* InRbSe4Y2 (P-6m2, #187), Au incorporated on the In sublattice: ML-HSE (remark: further charges may be stable) transition level above valence band (0/-1) 1.4 eV
* monoclinic Ba2MgO7Si2, As incorporated on the Si sublattice: ML-r2SCAN with HSE06 band edges (remark: further charges may be stable) transition level above valence band (0/-1) 3.9 eV
* CaO6V2 (C2/m, #12), Pr incorporated on the Ca sublattice: ML-DD-RSH-CAM (remark: further charges may be stable; 4f levels left out) transition level above valence band (0/-1) 4.9 eV
* C4H2OS4 (P1, #1), Zn incorporated on the H sublattice: ML-HSE (remark: further charges may be stable) transition level above valence band (0/-1) 1.6 eV
* La6FeSn2S14 (P3), Sn on La's site: ML-HSE (remark: further charges may be stable) transition level above valence band (0/-1) 0.8 eV
* ZnP2 (P43212), Si on P's site: ML-r2SCAN with HSE06 band edges (remark: further charges may be stable) transition level above valence band (0/-1) 0.8 eV
* CdAlSbTe (R3m), Sn on Sb's site: ML-r2SCAN+rVV10 with HSE06 band edges (remark: further charges may be stable) transition level above valence band (0/-1) 0.3 eV
* GePdSe (P2_1/c, #14), P incorporated on the Se sublattice: ML-r2SCAN with HSE06 band edges (remark: further charges may be stable) transition level above valence band (0/-1) 0.0 eV